Predictions of a model fitted to DFT (not simulated directly).

Sr2FeF8 (P-1) / ML-DFT (r2SCAN) / electron band mass: 8.6 m_e
triclinic F20H14Sb6PdAu4 (P-1) / ML-r2SCAN+rVV10 / electron band mass: 2.9 m_e
monoclinic Ag2Zn4Se15 (C2/c) / ML-r2SCAN, over all directions / electron band mass: 0.68 m_e
tetragonal ordered Cs0.5Rb0.5ClF (I4mm) / ML-r2SCAN+rVV10 / electron band mass: 2.25 m_e
tetragonal SnBeK2Cl8 (P42/mmc) / ML-r2SCAN+rVV10 / electron band mass: 0.84 m_e
Mg6MnS8 (Fm-3m) / ML-r2SCAN+rVV10 / electron band mass: 0.82 m_e
orthorhombic BiAsSe (Pnma) / ML-HSE06 with spin-orbit coupling where it matters, over all directions / electron band mass: 0.208 m_e
orthorhombic YSiP3 (Pna21) / ML-DFT (r2SCAN) / electron band mass: 0.57 m_e
rhombohedral Ti7Ca2O16 (R-3) / ML-DFT (r2SCAN) / electron band mass: 6.9 m_e
triclinic C11H11BrO2 (P-1) / ML-r2SCAN+rVV10 / electron band mass: 6.2 m_e
SnSO4 (Cc) / ML-r2SCAN+rVV10 / electron band mass: 1.17 m_e
rhombohedral IrSnCo2Ga2In2O12 (R3) / ML-DFT (r2SCAN) / electron band mass: 0.42 m_e
monoclinic CuCrP2Se6 (copper chromium selenophosphate) (C2) / ML-DFT (r2SCAN) / electron band mass: 1.49 m_e
LiY3SiS7 (P63) / ML-r2SCAN, without spin-orbit coupling, over all directions / electron band mass: 0.91 m_e
Ba7MnSnS9 (P63) / ML-r2SCAN+rVV10 / electron band mass: 1.22 m_e
monoclinic C4H7I2NS2 (Cc) / ML-r2SCAN+rVV10 / electron band mass: 4.3 m_e
orthorhombic LiCl (lithium chloride) (Cmcm) / ML-DFT (r2SCAN) / electron band mass: 0.50 m_e
tetragonal InAsS4 (P-42c) / ML-r2SCAN+rVV10 / electron band mass: 1.03 m_e
trigonal BaVSiBi13O25 (P3) / ML-r2SCAN+rVV10 / electron band mass: 2.21 m_e
triclinic Mo2Ca5P7 (P-1) / ML-r2SCAN+rVV10 / electron band mass: 1.28 m_e
Ba7I2F12 (P-6) / ML-DFT (r2SCAN) / electron band mass: 0.67 m_e
tetragonal Cu2SrRaO4 (P4/mmm) / ML-r2SCAN+U / electron band mass: 0.77 m_e
Cr2RuO4 (P-1) / ML-DFT (r2SCAN) / electron band mass: 3.3 m_e
KGdVO5 (C2) / ML-DFT (r2SCAN) / electron band mass: 5.2 m_e